formula	functional	remark	work of separation [J/m²]
Sn(100)/Hf-terminated SrHfO3(101) (orthorhombic perovskite type) interface	ML-r²SCAN+rVV10	this method failed a lab check	0.74
Sn(100)/Pt2Si(100) (ThH2 type) interface	ML-r²SCAN+rVV10	this method failed a lab check	2.05
TiN(001)/NaCl(110) (rock salt type) interface	ML-r²SCAN+rVV10	this method failed a lab check	0.42
Nb(110)/TaN(110) (rock salt structure) interface	ML-r²SCAN+rVV10	this method failed a lab check	4.41
V(110)/PdCoO2(01−12) (delafossite type) interface	ML-r²SCAN+rVV10	this method failed a lab check	4.42
V(110) on NiSi(111) (MnP structure)	ML-r²SCAN+rVV10	this method failed a lab check	4.54
Pd(001) on Sc-ended ScB2(0001) (aluminium diboride structure)	ML-r²SCAN+rVV10	this method failed a lab check	5.13
Ir(001)/NbB(111) (CrB type) interface	ML-r²SCAN+rVV10	this method failed a lab check	5.62